formula	functional	remark	density [g/cm3]
amorphous In54Zn26Cr20 oxide	ML-r2SCAN+rVV10	a learned potential made the glass	6.21
SiO2–K2O glass (92.5 mol% SiO2, 7.5 mol% K2O)	ML-r2SCAN+rVV10	a learned potential made the glass	2.24
amorphous Ta72La28 oxide	ML-r2SCAN+rVV10	a learned potential made the glass	7.41
Hf0.71La0.29O0.8N0.71 glass	ML-r2SCAN+rVV10	a learned potential made the glass	8.68
amorphous Se23Si39Te38	ML-r2SCAN+rVV10	a learned potential made the glass	3.94
Nb11Sb20Te23Se46 glass (at.%)	ML-r2SCAN+rVV10	a learned potential made the glass	5.25
In3Se86S11 glass (at.%)	ML-r2SCAN+rVV10	a learned potential made the glass	4.06
Ta2O5–ZrO2–Al2O3–SiO2 glass (41.5 mol% Ta2O5, 43 mol% ZrO2, 6.7 mol% Al2O3, 8.9 mol% SiO2)	ML-r2SCAN+rVV10	a learned potential made the glass	6.49
As38Te33Se29 glass (at.%)	ML-r2SCAN+rVV10	a learned potential made the glass	4.98
Si0.83Y0.17O1.02N0.6 glass	ML-r2SCAN+rVV10	a learned potential made the glass	3.16
amorphous Zr54Si39Hf7 oxide	ML-r2SCAN+rVV10	a learned potential made the glass	4.46
amorphous B85La15 oxynitride with 11% N	ML-r2SCAN+rVV10	a learned potential made the glass	3.05